## Sr3LuFeO6 (strontium lutetium iron oxide) [R-3c, rhombohedral], at 300 kelvin
ML-r2SCAN+U results
percentage contribution of four-phonon processes to the scattering of heat-carrying phonons: 5.53

## MgNd2Se4 (magnesium neodymium selenide) [C2/m, monoclinic], at 300 kelvin
ML-r2SCAN+rVV10 results
percentage contribution of four-phonon processes to the scattering of heat-carrying phonons: 9.9

## NdBi2O4Cl [P4/mmm, tetragonal], at 300 kelvin
ML-DFT (r2SCAN) results
percentage contribution of four-phonon processes to the scattering of heat-carrying phonons: 12.2

## CuInFeS [I212121], at 300 K
ML-DFT (r2SCAN) results
percentage contribution of four-phonon processes to the scattering of heat-carrying phonons: 12.8

## LiNbO3 (lithium niobium oxide) [R3c, rhombohedral], at 300 kelvin
ML-DFT (r2SCAN) results
percentage contribution of four-phonon processes to the scattering of heat-carrying phonons: 7.2

## CsMnO4 [C2/m], at 300 K
ML-DFT (r2SCAN) results
percentage contribution of four-phonon processes to the scattering of heat-carrying phonons: 30.8

## CuPuCl4 (copper plutonium chloride) [Pna21, orthorhombic], at 300 kelvin
ML-r2SCAN+rVV10 results
percentage contribution of four-phonon processes to the scattering of heat-carrying phonons: 14.6

## CsTmMgSe3 (cesium thulium magnesium selenide) [Cmcm, orthorhombic], at 300 kelvin
ML-r2SCAN+rVV10 results
percentage contribution of four-phonon processes to the scattering of heat-carrying phonons: 14.6

## SrAgSb (strontium silver antimonide) [Pmmm, orthorhombic], at 300 kelvin
ML-r2SCAN+rVV10 results
percentage contribution of four-phonon processes to the scattering of heat-carrying phonons: 16.8

## K3GdSb2O6 [P-3m1, trigonal], at 300 kelvin
ML-DFT (r2SCAN) results
percentage contribution of four-phonon processes to the scattering of heat-carrying phonons: 19.0

## CuRuSeO6 [C2/c, monoclinic], at 300 kelvin
ML-DFT (r2SCAN) results
percentage contribution of four-phonon processes to the scattering of heat-carrying phonons: 8.8

## KCuCdSiS4 [I-4, tetragonal], at 300 kelvin
ML-DFT (r2SCAN) results
percentage contribution of four-phonon processes to the scattering of heat-carrying phonons: 18.5